Formula	Space group	Case	Theory	E_vac − E_VBM [eV]
La(OH)2·H2O	Pmc21	(1 2 0) face, from the bulk band edges	ML-r²SCAN+rVV10	5.5
Zr12Sn2TcSiO32	C2	(20-1) surface, from the bulk band edges	ML-HSE06 hybrid DFT	7.3
NaPt2Se3	P63mc	(20-21) face, from the bulk band edges	ML-r²SCAN+rVV10	5.4
Rb2Co3S4	Ibam	(1 1 0) face, from the bulk band edges	ML-HSE06 hybrid DFT	5.2